Machine-learning estimates, not calculations

Crystal & Theory & Work of separation (WoS) [J/m²] \\
\hline
rhombohedral Ti₂O₃(0001) on a C15 YRh₂(111) substrate & surrogate r2SCAN+rVV10 & 2.67 \\